Crystal  Symmetry  Method  Result
La$_{2}$Sn$_{5}$Sb$_{2}$Au$_{8}$  Cmc2$_{1}$  ML-DFT-r2SCAN  elastic modulus c$_{66}$ 26.2 GPa
PbYF$_{5}$  C2/c  ML-DFT-r2SCAN  vib. free energy (600 K) -123 meV per atom